Estimates for ideal, clean interfaces

Task: estimate the ML-estimated r2SCAN+rVV10 result for cubic RuAl(100)/tetragonal MgSiAs2(101) (remark: this method failed a lab check: work of separation).
Answer: separation work 4.17 J/m^2

Task: estimate the ML-estimated r2SCAN+rVV10 result for Fm-3m ZrN(100) on P212121 KAs(001) (remark: this method failed a lab check: work of separation).
Answer: separation work 0.49 J/m^2

Task: estimate the ML-estimated r2SCAN+rVV10 result for Pnma SrRuO3(010) on P-3m1 CaMg2Bi2(0001) (remark: this method failed a lab check: work of separation).
Answer: separation work 2.54 J/m^2

Task: estimate the ML-estimated r2SCAN+rVV10 result for P6322 Ni3N(0001) on Fm-3m LiBr(100) (remark: this method failed a lab check: work of separation).
Answer: separation work 0.7 J/m^2